triclinic Yb$_{2}$Pd$_{3}$W$_{4}$O$_{12}$Cl$_{4}$ [P-1, No. 2]; ML-r2SCAN+rVV10; hole effective mass m$_{p}$* 5 m_0